Machine-learning estimates, not calculations

- TiN(100) [Fm-3m] covered by SmRh(100) [Pm-3m]: surrogate r²SCAN+rVV10 work of separation (WoS) 2.6 J/m²
- CoAl(110) on a Li2CO3(001) (zabuyelite structure) substrate: surrogate r²SCAN+rVV10 (remark: this method failed a lab check: a work of adhesion's change between two substrates) interfacial cleavage energy 0.4 J/m²